Surrogate-model predictions

film of TiSi2 (010) (Cmcm) on TlSbTe2 (11-20) (R-3m)
functional: ML-estimated r2SCAN+rVV10
remark: this method failed a lab check: work of separation
ideal work of separation: 1.4 J m-2

film of Y2C (0001) (R-3m) on Mo3Ge (111) (Pm-3n)
functional: ML-estimated r2SCAN+rVV10
ideal work of separation: 3 J m-2

film of Ta2GaC (0001) (P63/mmc) on YFeO3 (110) (Pnma)
functional: ML-estimated r2SCAN+rVV10
remark: this method failed a lab check: work of separation
ideal work of separation: 3.2 J m-2

P63/mmc AuSn(10-11) on P6/mmm AlB2(10-11)
functional: ML-estimated r2SCAN+rVV10
ideal work of separation: 1.6 J m-2

orthorhombic perovskite-structured NaTaO3 (001) with a La (111) overlayer
functional: ML-estimated r2SCAN+rVV10
remark: this method failed a lab check: a work of adhesion's change between two substrates
ideal work of separation: 1.5 J m-2

P42/mnm SnO2(101) on I41/amd ScPO4(110)
functional: ML-estimated r2SCAN+rVV10
ideal work of separation: 1.4 J m-2

film of Co2Si (101) (Pnma) on CaMg2Sb2 (0001) (P-3m1)
functional: ML-estimated r2SCAN+rVV10
remark: this method failed a lab check: work of separation
ideal work of separation: 1.9 J m-2

film of TiW (110) (Fd-3m) [bcc (110)] on W5Si3 (100) (I4/mcm)
functional: ML-estimated r2SCAN+rVV10
ideal work of separation: 3.4 J m-2